Surrogate-model predictions

[ML-predicted HSE06] low quartz (SiO2), Be on Si's site next to Sc on Si's site: pair binding energy (Be_Si(0) + Sc_Si(0) → Be_Si–Sc_Si(0)) = 2.13 eV